Rough figures, taken from calculations and perturbed at random

According to approximate HSE06, Zn on Y's site in bixbyite Y2O3 (remark: the host may rearrange around Zn_Y(+1); the host may rearrange around Zn_Y(+2)) has a transition level for +2/+1 relative to the VBM of 0.2 eV. According to approximate HSE06, a V_O vacancy paired with a V_Zr vacancy in Hf0.5Zr0.5O2 in hafnia's polar orthorhombic form, with Hf and Zr in alternate (001) planes has a thermodynamic -3/-4 level above the valence band of 5.31 eV.